formula	space group	case	method	result
Co$_{3}$Tl$_{2}$F$_{8}$	#12	-	ML-r²SCAN+U	magnetic moment 0.540 μB per atom
Hg$_{8}$Sr$_{6}$S$_{15}$(100) surface	#4	-	ML-r2SCAN	tensile surface stress averaged over directions 0.18 N/m
Sn$_{3}$AuCa$_{2}$	#70	-	ML-r2SCAN	volume 27.6 Å³ per atom
Sn$_{3}$Cd$_{9}$HfSr$_{3}$O$_{20}$	#121	evaluated at temperature T = 300 K	ML-r2SCAN	lattice thermal diffusivity 0.80 mm²/s
Ag$_{2}$Y$_{2}$TeS$_{3}$	#8	-	ML-r²SCAN+rVV10	Debye temperature 265 K
Mn2CeVO6	R3	at 300 K	ML-r²SCAN+U	heat capacity weighted anharmonic linewidth percent of frequency 3.86
FePtO$_{3}$	#6	-	ML-r²SCAN+U and HSE06	birefringence 0.407
Ba$_{5}$SiO$_{4}$Cl$_{6}$	#15	-	ML-r²SCAN+rVV10 shifted to the HSE06 gap	direct absorption at 589 nm 0.0 per μm